Crystal  Symmetry  Method  Refractive index at 589 nm (along c)
Rb2LiTiCl6  Immm  ML-r2SCAN+U+rVV10 shifted to the HSE06 gap  1.78
Ba2Mg2BiPO  #5  ML-r2SCAN+rVV10 shifted to the HSE06 gap  3.21
K6Y3H5Cl10  #4  ML-r2SCAN shifted to the HSE06 gap  1.71
TlAgMgCl6  #102  ML-r2SCAN shifted to the HSE06 gap  2.12
Sr3SiAs4  #62  ML-r2SCAN+rVV10 shifted to the HSE06 gap  3.90
ZnBi2Nb2O9  #139  ML-r2SCAN shifted to the HSE06 gap  2.42
Y3BSe6  #36  ML-r2SCAN+rVV10 shifted to the HSE06 gap  2.89
Na2TlAcF8  #47  ML-r2SCAN shifted to the HSE06 gap  1.56
RbTe2Br5  I4/mcm  ML-r2SCAN+rVV10 shifted to the HSE06 gap  2.84
Ga2AlCrO6  #146  ML-r2SCAN+U shifted to the HSE06 gap  1.95
KAgUBr6  #163  ML-r2SCAN+U shifted to the HSE06 gap  1.82
Ba3In2PuO9  P-3m1  ML-r2SCAN shifted to the HSE06 gap  2.18
Fr2VBr6  #139  ML-r2SCAN+U+rVV10 shifted to the HSE06 gap  2.41
NaCuSe  P63/mmc  ML-r2SCAN shifted to the HSE06 gap  2.42
Gd2HfS5  Cmcm  ML-r2SCAN+rVV10 shifted to the HSE06 gap  2.66
CoRu2O4  #74  ML-r2SCAN+U shifted to the HSE06 gap  3.44
LaSnCS3  P21/m  ML-r2SCAN shifted to the HSE06 gap  3.03
Rb5AgP2  P63/mmc  ML-r2SCAN shifted to the HSE06 gap  3.65
Cs3Pu3V2MoCl18  P-1  ML-r2SCAN+U+rVV10 shifted to the HSE06 gap  1.83
NaScS2  R-3m  ML-r2SCAN shifted to the HSE06 gap  2.27
Ba6SrTeO7  P-1  ML-r2SCAN shifted to the HSE06 gap  2.10
La2Gd4N3Cl9  I4/mcm  ML-r2SCAN+rVV10 shifted to the HSE06 gap  2.15
BiClF  #129  ML-r2SCAN shifted to the HSE06 gap with spin–orbit coupling  2.40
ordered Cs0.5Na0.5NH2  #154  ML-r2SCAN shifted to the HSE06 gap  1.66
HfNBr  #166  ML-r2SCAN+rVV10 shifted to the HSE06 gap  2.34
SrNb2O3(PO4)2  #167  ML-r2SCAN shifted to the HSE06 gap  1.98
Sr3CaMnO6  #167  ML-r2SCAN shifted to the HSE06 gap  2.11
CaZn2As2  #164  ML-r2SCAN shifted to the HSE06 gap  3.74
LiCuSe  #62  ML-r2SCAN shifted to the HSE06 gap  2.96
Cs3Ac3PaS8  #166  ML-r2SCAN+rVV10 shifted to the HSE06 gap  2.02
MnZr2Cl6  P-3m1  ML-r2SCAN+U+rVV10 shifted to the HSE06 gap  2.17
YAgHg2PtS5  #12  ML-r2SCAN shifted to the HSE06 gap with spin–orbit coupling  3.40